Neural-network predictions for materials that may not exist.

crystal; symmetry; system; theory; remark; result
cubic NaCl (100)/tetragonal BaTiO3 (110) heterojunction, fit 2; -; -; ML-r²SCAN+rVV10 with HSE06 band edges; -; valence band offset E_v(NaCl) − E_v(BaTiO3) -0.76 eV
trigonal Rb2PtC2 (10-10)/orthorhombic ZnO2H2 (001) interface; -; -; ML-r²SCAN+rVV10; this method failed a lab check; interfacial work of separation 0.57 J/m2
amorphous Sb31S69; -; -; ML-r²SCAN with HSE06's shift; "a learned potential made the glass; this method failed a lab check"; estimated optical band gap E_g from the Tauc plot 1.77 eV
silver; P63/mmc; V as a dilute alloying solute; ML-r2SCAN; -; heat of solution with respect to the pure elemental solute 1.08 eV
Sr2Si2Se5; P21/c; -; ML-GW (G₀W₀@HSE06); -; estimated electronic band gap 3.78 eV
interface between largely disordered HfPb and HfO2, with 4.5 interfacial O atoms per nm²; -; -; ML-r2SCAN; "a learned potential made the glass; this method failed a lab check"; effective workfunction Φ_eff 3.71 eV
(201)-oriented Pd4Au3Zn surface; P4/mmm; -; ML-r2SCAN; -; E_vac − E_F 5.04 eV
interface between CuPd (110) and HfO2 (210) (polar orthorhombic hafnia structure); -; -; ML-r²SCAN+rVV10; this method failed a lab check; interfacial work of separation 1.43 J/m2
Sr4Zn3Ge5; P-6m2; -; ML-r2SCAN; -; incompressibility 51.4 GPa
YGa on top of ZnO (000-1); -; -; ML-r2SCAN; -; interfacial energy γ -4.94 J/m2
KRbRe2O8; P2/m; -; ML-r²SCAN+rVV10; -; formation enthalpy -2.01 eV per atom
melt-quenched amorphous Hf0.85Nb0.09Si0.06O2.045; -; -; ML-r2SCAN; a learned potential made the glass; DC dielectric constant 18.5
(010)-oriented C7H7MnN7O surface; Pc; from the bulk band edges; ML-r2SCAN; -; valence band maximum below the vacuum level 5.12 eV
Mg3AlZn3P5; P63/mcm; -; ML-r2SCAN; -; static dielectric constant 25.2
melt-quenched amorphous La2O3/TiO2-doped SnO2 (11.7 mol% La2O3 and 8.9 mol% TiO2); -; -; ML-r²SCAN+rVV10; a learned potential made the glass; formation energy per atom -2.28 eV per atom
Ce2Sc4TeAu; P63/mmc; -; ML-r2SCAN; -; ρ(300 K) 126 μΩ·cm
Si0.75Ge0.125Sn0.125/In0.25Al0.75As0.125Sb0.875 interface on InP(001); -; -; ML-HSE06 + SOC; this method failed a lab check; valence band offset E_v(Si0.75Ge0.125Sn0.125) − E_v(In0.25Al0.75As0.125Sb0.875) -0.25 eV
TaBeS; P63/mmc; -; ML-r2SCAN; -; ρ(300 K) 38.2 μΩ·cm
Ba2ZnN2; I4/mmm; N_Zn center, optimal growth conditions for forming the defect; ML-r²SCAN with HSE06 band edges; further charges may be stable; defect formation energy at mid-gap 1.07 eV
(0001)-oriented CsK2Au3P2 surface; R-3m; -; ML-r²SCAN+rVV10; -; valence band maximum below the vacuum level 2.26 eV
In0.4375Ga0.5625As0.6875Sb0.3125/Al0.75Ga0.25Sb interface on GaSb(001); -; -; ML-HSE06 + SOC; this method failed a lab check; conduction band offset E_c(Al0.75Ga0.25Sb) − E_c(In0.4375Ga0.5625As0.6875Sb0.3125) 1.15 eV
LiSn2Te3; P3m1; -; ML-r²SCAN+rVV10; -; elastic shear modulus 13.6 GPa
BaMo3O10; R-3c; (10-14) surface, from the bulk band edges; ML-HSE06; -; valence band maximum below the vacuum level 8.59 eV
(10-10)-oriented Ta2In5Cu10SbPb3 surface; P63/mcm; -; ML-r2SCAN; -; E_vac − E_F 4.28 eV